{"compound": "glassy Zr14.5Al14.5La8.2O62.9", "method": "ML-r²SCAN+rVV10", "remark": "a learned potential made the glass", "E_form [eV per atom]": -3.5}
{"compound": "melt-quenched amorphous cobalt-zirconium-boron (60 at.% Co, 9 at.% Zr and 31 at.% B)", "method": "ML-r2SCAN", "remark": "a learned potential made the glass", "material density [g/cm³]": 7.8}
{"compound": "tetragonal MgSr3O4", "space_group": "I4/mmm, #139", "method": "ML-r2SCAN", "Tr(κL)/3 of the isotopically pure material at 300 K (BTE, r2SCAN functional) [W/m·K]": 3}
{"compound": "glassy Si25.1Sr15.4O47.6N11.9", "method": "ML-r2SCAN", "remark": "a learned potential made the glass", "E_form [eV per atom]": -2.7}
{"compound": "La3Ir on amorphous HfSiO4", "method": "ML-r2SCAN", "remark": "a learned potential made the glass", "unrelaxed work of separation [J/m^2]": 2.4}
{"compound": "monoclinic N2H8Cu3P4O12F4", "space_group": "P21/c, #14", "method": "ML-r2SCAN", "remark": "without LO-TO splitting", "highest-frequency Γ mode without LO–TO splitting [cm^-1]": 3553}
{"compound": "Nb(110)/Li2O(110)", "method": "ML-r²SCAN+rVV10 with HSE06 band edges", "Schottky barrier height for electrons [eV]": 2.6}
{"compound": "InP/AlGaSb (12.5% Al) heterostructure grown on InAs(110)", "method": "ML-HSE06 + SOC", "remark": "this method failed a lab check", "valence band discontinuity ΔEv (positive if higher in the first layer) [eV]": -0.9}
{"compound": "orthorhombic Al5Pd4Sr2", "space_group": "Pnma, #62", "method": "ML-r2SCAN", "plasma energy ħω_p [eV]": 3.1}
{"compound": "In0.9375Al0.0625As0.5P0.5/In0.3125Al0.5Ga0.1875P on InP(110)", "method": "ML-HSE06 + SOC", "remark": "this method failed a lab check", "conduction band discontinuity ΔEc (positive if higher in the second layer) [eV]": 0.3}
{"compound": "rhombohedral LiNbGa2O6", "space_group": "R-3, #148", "method": "ML-r2SCAN", "elastic shear modulus [GPa]": 61}
{"compound": "Hf4NbAl2Pt", "space_group": "Immm", "method": "ML-PBEsol", "bulk resistivity at room temperature [μΩ-cm]": 62}